These calculated values have been blurred a little, so none is exact

Formula & Symmetry & Case & Method & Result \\
\hline
HfO2 & Pca21 & Al on Hf's site next to Ta on Hf's site & approximate HSE06 & 0/-1 level relative to the VBM 5.12 eV \\
diamond cubic Si & Fd-3m & S_Si substitutional defect adjacent to a single As atom replacing Si & approximate HSE06 & ε(+1/0) referenced to the valence band edge 0.95 eV \\